Predictions of a model fitted to DFT for real and hypothetical materials

## Al0.875Ga0.125P0.5625Sb0.4375/Si on InAs(110)
ML-HSE06+SOC results
remark: this method failed a lab check
electron barrier from the first layer into the second: -0.79 eV

## Fe3Ga3Ge2 [P-1], (1-22) surface
ML-DFT-r2SCAN results
work function: 4.43 eV

## rhombohedral Ge₃O₁₆SiSr₈ [R3̄m]
ML-r2SCANh results
predicted band gap: 4.89 eV

## (112̄0)-oriented hexagonal FeNi₄Th surface [P6̄m2]
ML-DFT-r2SCAN results
work function: 3.91 eV